# A fitted model's guesses for possibly hypothetical materials

ML-r2SCAN+rVV10 gives In(101) in contact with bixbyite-type Y<sub>2</sub>O<sub>3</sub>(110) (remark: this method failed a lab check) a work of separation W<sub>sep</sub> of 0.88 J/m2.
ML-r²SCAN predicts that amorphous HfO<sub>2</sub> with a WN metal gate (remark: a learned potential made the glass) has an unrelaxed work of separation of 2.40 J/m2.
ML-r2SCAN+rVV10 predicts that Pm-3m YMg(110) on P-4m2 AlInAs2(100) [zincblende (110)] (remark: this method failed a lab check) has a work of separation W<sub>sep</sub> of 2.13 J/m2.
ML-r2SCAN with hybrid band edges gives amorphous Sr<sub>0.8</sub>Y<sub>0.2</sub>O<sub>1.1</sub> in contact with Si<sub>3</sub>Ge (remark: a learned potential made the glass; this method failed a lab check) a conduction-band offset ΔE<sub>c</sub> (Sr<sub>0.8</sub>Y<sub>0.2</sub>O<sub>1.1</sub> relative to Si<sub>3</sub>Ge) of 1.20 eV.
ML-r2SCAN+rVV10 gives triclinic Tl<sub>2</sub>HfI<sub>2</sub>Br<sub>4</sub> in #2 a CBM effective mass of 1.64 m0.
ML-r²SCAN predicts that K2CsGa3F12 in R-3m has a hole effective mass of 17.4 m0.
ML-r2SCAN+U gives monoclinic Li<sub>2</sub>CrIrO<sub>6</sub> in #5 a CBM effective mass of 4.3 m0.
ML-r2SCAN with HSE06 band edges gives the RhPb/GaN(0001) contact (remark: this method failed a lab check) an n-type SBH of 0.56 eV.
ML-r2SCAN with hybrid band edges gives amorphous Ti0.9Mg0.1O1.9 on 4H-SiC (remark: a learned potential made the glass; this method failed a lab check) a conduction-band offset ΔE<sub>c</sub> (Ti<sub>0.9</sub>Mg<sub>0.1</sub>O<sub>1.9</sub> relative to 4H-SiC) of -0.39 eV.
ML-r2SCAN with hybrid band edges predicts that amorphous Sr0.8Ga0.2O1.1 on Si (remark: a learned potential made the glass; this method failed a lab check) has a conduction-band offset ΔE<sub>c</sub> (Sr<sub>0.8</sub>Ga<sub>0.2</sub>O<sub>1.1</sub> relative to Si) of 0.90 eV.
ML-r2SCAN+rVV10 gives amorphous Zn58Sn29Ag13 oxide (remark: a learned potential made the glass) an energy of formation of -1.54 eV per atom.
ML-HSE06 on a learned potential's paths predicts that F migration by the vacancy mechanism in MoS7F48 in Im-3m (charge: 1, path: the easiest) has a diffusion barrier of 0.40 eV.